## trigonal Mg34BeCdSe36 [P-3m1]
ML-HSE06 results
predicted band gap E_g: 2.61 eV

## hexagonal AgBe4VO7 [P6_3mc]
ML-G0W0 with spin-orbit coupling results
predicted band gap E_g: 2.80 eV

## cubic Cs2RbLuH6 [Fm-3m]
ML-HSE06 results
predicted band gap E_g: 3.96 eV

## HfRhAu [I4mm]
ML-HSE06 results
predicted band gap E_g: 0.00 eV

## triclinic Ba8Nb15TcO47F [P1]
ML-HSE06 results
predicted band gap E_g: 2.99 eV

## orthorhombic NaSi10MoAs6 [Pmmm]
ML-HSE06 results
predicted band gap E_g: 0.56 eV

## trigonal Tl3CuCd2F9 [P-3m1]
ML-HSE06 results
predicted band gap E_g: 2.74 eV

## cubic MnN [Fm-3m]
ML-HSE06 results
predicted band gap E_g: 0.00 eV